At the ML-r2SCAN with HSE06 band edges level, interstitial H in LiC2O2 (space group C2/m) (in the growth that favours it most) (remark: further charges may be stable) shows a ΔH$_f$ (E$_F$ = E$_{VBM}$ + E$_g$/2) of 1.64 eV. According to an ML model of a dielectric-dependent hybrid with spin–orbit coupling, the junction between β-Ga$_{0.75}$Al$_{1.25}$O$_3$ and β-Ga$_{1.5}$Al$_{0.5}$O$_3$, pseudomorphic on β-AlIn$_{0.25}$Ga$_{0.75}$O$_3$(001) (remark: this method failed a lab check) has a VBM of the first layer relative to the second layer of -0.21 eV. According to ML-r2SCAN, crystalline Nb$_3$TiN$_4$/a-Al$_2$O$_3$ (remark: a learned potential made the glass) has an unrelaxed W$_{sep}$ of 1.22 J/m². At the ML-r2SCAN with HSE06's shift level, amorphous Si56Fe33Al11 oxide (remark: a learned potential made the glass; this method failed a lab check) shows a predicted Tauc optical gap of 4.60 eV. At the ML-r2SCAN+rVV10 level, rhombohedral BiO$_2$Sn (space group No. 166) shows a predicted VBM–CBM gap of 0.00 eV. According to ML-r2SCAN+rVV10 with HSE06 band edges, the Ni$_3$N(10$\bar{1}$1)/CuGaO$_2$(01$\bar{1}$2) contact (remark: this method failed a lab check) has a Schottky barrier to the conduction band of 1.01 eV. According to ML-r2SCAN with HSE06's shift, a-Te-Nb-Ge-O (cation ratio Te:Nb:Ge = 70:21:9) (remark: a learned potential made the glass; this method failed a lab check) has a predicted Tauc optical gap of 3.63 eV. According to ML-HSE06 with spin–orbit coupling, GaAs0.75P0.25/Al0.875Ga0.125As on GaAs(001) (remark: this method failed a lab check) has a CBM of the second layer relative to the first layer of 0.02 eV. According to ML-r2SCAN, a (001)-oriented surface of orthorhombic O$_2$V (space group No. 61) has a surface energy σ of 0.89 J/m². At the ML model of the study of adsorption in HSE06 (starting from r2SCAN's structures) level, a (110)-oriented surface of half-Heusler AgMgSb shows an E$_{ads}$ of CO (HSE06) of -0.41 eV. At the ML-r2SCAN, quasi-harmonic to first order level, rhombohedral Nd$_6$O$_{12}$U (space group No. 148) shows a r²SCAN orientation-averaged coefficient of linear thermal expansion at room temperature of 8.3 ppm/°C. According to ML-r2SCAN+rVV10, Pm-3m TiIr3(110) on P212121 Ag2SiO3(001) (remark: this method failed a lab check) has an interface separation energy of 2.79 J/m². According to ML-r2SCAN+rVV10, Te18H16CoN14O2 (space group P-1) has a formation enthalpy of -0.06 eV per atom. According to ML-r2SCAN+rVV10 with HSE06 band edges, the ZrTe(11$\bar{2}$0)/GaGeTe(0001) contact (remark: this method failed a lab check) has a Schottky barrier to the conduction band of 0.24 eV. According to ML-r2SCAN, ZnB4S7 (space group Pmn21) has an electronic contribution to the dielectric constant of 6.11. At the ML-r2SCAN with HSE06 band edges level, N on As's site in AuGeAs (space group C2) (remark: further charges may be stable) shows an acceptor level (0/−) above E$_v$ of 0.45 eV. According to ML-r2SCAN, Ca3Ti2O7 (space group Cmc21) has an electronic contribution to the dielectric constant of 4.85. According to ML-r2SCAN, GaTi/a-HfO$_2$ (remark: a learned potential made the glass) has an unrelaxed W$_{sep}$ of 2.26 J/m². According to an ML model of a dielectric-dependent hybrid with spin–orbit coupling, the junction between CaSnO$_3$ and CaGe$_{0.25}$Hf$_{0.75}$O$_3$, pseudomorphic on KTaO$_3$(001) (remark: this method failed a lab check) has a CBM of the second layer relative to the first layer of 2.08 eV. According to ML-r2SCAN+rVV10 with HSE06 band edges, a Te$_{As}$ center in monoclinic AsK (space group No. 14) (in the growth that favours it most) (remark: further charges may be stable) has a ΔH$_f$ (E$_F$ = E$_{VBM}$ + E$_g$/2) of 1.50 eV. At the ML-r2SCAN with HSE06 band edges level, Li on Zn's site in ZnZrNb2O8 (space group P2) (in the growth that favours it most) (remark: further charges may be stable) shows a ΔH$_f$ (E$_F$ = E$_{VBM}$ + E$_g$/2) of 0.28 eV. At the ML-r2SCAN level, cubic K$_2$MoO$_4$ (space group No. 227) (at 300 K) shows a lattice thermal conductivity without isotope scattering of 1.25 W/m-K. At the ML-r2SCAN+rVV10 level, triclinic BaC$_{12}$F$_{12}$N$_{10}$O$_6$ (space group No. 2) shows a formation enthalpy of -0.78 eV per atom. According to ML-r2SCAN, the (11-20) surface of Li2Ti3Pd2CuIn3 (space group P3m1) has a surface energy σ of 1.55 J/m².